Estimates, from a fitted model

compound | ML-estimated modulus of rigidity [GPa]
BaY2B2O7, 43.8
CuTa2O6, 79
Zn2GeBH3O7, 34.2
CaCd2, 22.3
Mg0.25Mn2.18Fe0.47Ca0.12Al1.98Si3O12, 96
SnTe3Pt2, 29.4
EuTaTiS6, 26.7
SbO, 24.8
Al3Ga, 28.7
CsCdI3, 6.6
ZnInAu2, 19.0
Gd2NiFe2S7, 31.7
Al0.88Ni0.12, 44.0
Fe2GeC, 75
Cr3Co2, 103
Mn8Ge3Rh4O20, 57
Nb3Fe3Si2Sb3P, 86
Nb0.01Mn0.99 (Im-3m), 75
Fe0.6Hf0.4, 70
V3Fe2Ge8, 77
Si0.94P0.06, 59
Ba0.97Sr0.03SeO4, 22.7
TaNbBi2O8, 54
Hf3AlO2, 95